Predictions of a model fitted to DFT for real and hypothetical materials (not calculations)

Cs3YAc2O6 (space group C2/m) by ML-r²SCAN, without spin-orbit coupling, averaged at 300 K, over all directions => average hole effective mass 2.13 mₑ
AgNbMoO6 (space group Imma) by ML-r2SCAN meta-GGA => hole effective mass mp* 3.3 mₑ
La2CuCoO6 (space group P21/c) by ML-r2SCAN meta-GGA => hole effective mass mp* 0.69 mₑ
GaSb4F13 (space group I-4) by ML-r2SCAN meta-GGA => hole effective mass mp* 7.5 mₑ
AsTe2 (space group P21) by ML-r²SCAN+rVV10 => hole effective mass mp* 0.46 mₑ
Bi23GaGe2O40 (space group P1) by ML-r2SCAN meta-GGA => hole effective mass mp* 5.6 mₑ
BaTaFe4IrO11 (space group P-1) by ML-r2SCAN meta-GGA => hole effective mass mp* 7.8 mₑ
Rb6Zr2Mo3Cl15O (space group I4mm) by ML-r²SCAN+U => hole effective mass mp* 5.4 mₑ
AuScHfO5 (space group P21) by ML-r2SCAN meta-GGA => hole effective mass mp* 2.72 mₑ
Ba3AlO6 (space group Pm) by ML-r2SCAN meta-GGA => hole effective mass mp* 5.5 mₑ
Na4ZnSi2S3O2 (space group P-1) by ML-r2SCAN meta-GGA => hole effective mass mp* 1.38 mₑ
NiMn2InSe4 (space group I-42m) by ML-r²SCAN+rVV10, averaged at 300 K => average hole effective mass 2.14 mₑ
H2Th2S5 (space group Cmce) by ML-r²SCAN+rVV10 => hole effective mass mp* 0.79 mₑ
ZnGe3Pb12O16F24 (space group C2/c) by ML-r2SCAN meta-GGA => hole effective mass mp* 6.6 mₑ
CaCdS4 (space group Pm) by ML-r2SCAN meta-GGA => hole effective mass mp* 0.73 mₑ
Ca4Y3HoNi4F28 (space group C2) by ML-r²SCAN+U => hole effective mass mp* 34 mₑ